Estimates from a network trained on simulations for known or invented materials (not calculations):

- Fd-3m YIr2(110) on Fddd Ag2SeO4(011): ML-r2SCAN+rVV10 with HSE06 band edges (remark: this method failed a lab check) Schottky barrier height for electrons -0.02 eV
- K6Al2SbAs3 in P21/m, monoclinic: ML-r2SCAN+rVV10 estimated band gap 1.18 eV
- YBO3 in P-1: ML-r2SCAN electron band mass 2.8 m0
- SrMgF4 in Cmc21, interstitial F: ML-r2SCAN with HSE06 band edges (remark: further charges may be stable) (+1/0) CTL above the VBM 1.05 eV
- AgGe3O2N4H3 in P-1, triclinic: ML-r2SCAN and r2SCAN+rVV10 electronic part of the relative permittivity (εel) 3.78
- Pb7BeTi8O24 in Pm-3m, cubic: ML-HSE06 estimated band gap 2.74 eV
- SiO2–CoHf interface: ML-r2SCAN (remark: a learned potential made the glass; this method failed a lab check) WF_eff 3.66 eV
- Li4CuCoSi2 in P-4m2: ML-r2SCAN formation energy -0.24 eV atom⁻¹
- CdZn7Te8O32 in C2: ML-HSE06 estimated band gap 2.62 eV
- BaHf0.5Ti0.5O3/SrTi0.25Ge0.75O3 heterojunction, coherently strained to (001)-oriented BaSnO3: an ML model of a dielectric-dependent hybrid with spin–orbit coupling (remark: this method failed a lab check) VBM of BaHf0.5Ti0.5O3 relative to SrTi0.25Ge0.75O3 -0.36 eV
- Cs4I3Br in I-42m, (102) surface: ML-r2SCAN ionisation energy 5.38 eV
- amorphous Ta43Si36Al21 oxide: an ML model of a learned potential mass per unit volume 4.40 g/cm³
- MgGe3Br8 in R-3m: ML-HSE06 estimated band gap 3.22 eV
- SrPd10Cu18Mg3 (111) in P4/mmm, tetragonal: ML-BEEF-vdW, on RPBE's structures ΔE_ads of H* (DFT, BEEF-vdW) -0.42 eV
- Mg3Ni5Pd2Rh10C5 in Cm, (11-2) surface: ML-r2SCAN E_surf 1.85 J m-2
- ZrO2(001) (baddeleyite type)/Sn(100) interface: ML-r2SCAN+rVV10 with HSE06 band edges Schottky barrier height for electrons 1.15 eV